crystal  space group  system  method  ionization potential [eV]
(10-10) trigonal Ga3MgOS4Cl surface  P-3m1  from the bulk band edges  ML-HSE  7.5
CuGa3P2Se2  P-4m2  (001) surface, from the bulk band edges  ML-HSE  5.2
monoclinic yttrium tantalate (YTaO4)  P21/c  (012)-oriented surface, from the bulk band edges  ML-r²SCAN  7.4
InGa2AsSe3  Pmm2  (001) surface, from the bulk band edges  ML-HSE  5.8